Machine-learning estimates, not calculations

Task: estimate the ML-HSE06 result for N occupying one O site and a single Ca atom replacing Hf on neighbouring sites in HfO2 [Pca21].
Answer: neutral complex dissociation energy 2.41 eV

Task: estimate the ML-HSE06 result for Ge on Si's site next to a vacancy of Si in diamond cubic Si [Fd-3m].
Answer: complex binding energy, Ge_Si(0) + v_Si(-1) → Ge_Si–v_Si(-1) 0.44 eV

Q: What does ML-estimated HSE06 give for one Ta atom in place of a host Al atom and Mn on the Al sublattice on neighbouring sites in wurtzite AlN [P63mc] (remark: shallow levels aren't counted)?
A: The transition level above valence band (+2/+1) is 1.19 eV.

Q: What does estimated HSE06 give for Nb on Al's site next to interstitial H in alpha-Al2O3 [R-3c]?
A: The binding energy of the pair in charge state -1 is 1.3 eV.

Task: estimate the ML-predicted HSE06 result for C on the Si site paired with Cu replacing a C atom in 4H-SiC.
Answer: fixed-charge binding energy for C_Si(0) + Cu_C(-1) → C_Si–Cu_C(-1) 1.93 eV